Values estimated by a neural network (not calculations).

Formula  Functional  Remark  Static relative permittivity
Hf-La-Si-O glass (cation ratio Hf:La:Si = 73:17:10)  ML-DFT (r2SCAN)  a learned potential made the glass  18